Compound  Symmetry  System  Functional  Remark  Result
C<sub>4</sub>H<sub>8</sub>CrO<sub>5</sub>  C2/c, No. 15  -  ML-r²SCAN  -  incompressibility 16.7 GPa
Hf<sub>3</sub>Se<sub>2</sub>Te  Cmcm, No. 63  (312) face  ML-r2SCAN+rVV10  -  work function Φ 3.61 eV
Zr3Fe on amorphous ZrO2 with 7 O/nm² between them  -  -  ML-r²SCAN  a learned potential made the glass; this method failed a lab check  WF_eff 3.60 eV
NdTaO<sub>4</sub> (neodymium tantalate)  P2, No. 3  -  ML-r²SCAN  -  incompressibility 151 GPa
zinc indium tin oxide glass (In/(Zn+In+Sn) = 0.18, Sn/(Zn+In+Sn) = 0.11)  -  -  ML-r²SCAN  a learned potential made the glass  static dielectric constant 13.9
Hg<sub>2</sub>O<sub>12</sub>PbTi<sub>4</sub>  Amm2, No. 38  -  ML-HSE  -  optical permittivity ε<sub>opt</sub> 5.58
ScBeZn  P-6m2  (11-22) surface  ML-r²SCAN  -  work function Φ 3.66 eV
CsBH<sub>4</sub> (cesium borohydride)  P4<sub>2</sub>/nmc, No. 137  (100) face, from the bulk band edges  ML-r²SCAN  -  E<sub>vac</sub> − E<sub>VBM</sub> 6.98 eV
CuGaS<sub>2</sub>(110) covered by SrF<sub>2</sub>(111)  -  -  ML-r2SCAN+rVV10  this method failed a lab check  W<sub>sep</sub> 0.57 J m-2
tellurium in titanium at 700 K  -  -  ML-r²SCAN  -  ΔG<sub>seg</sub> (bulk → GB) -0.44 eV
As<sub>2</sub>Rb<sub>2</sub>S<sub>6</sub>Sn  P-3, No. 147  Va<sub>Sn</sub> defect  ML-HSE  further charges may be stable  (−/0) CTL above the VBM 1.51 eV
AsF<sub>6</sub>U  R-3, No. 148  -  ML-r2SCAN+U  -  effective mass of holes 21.9 m_e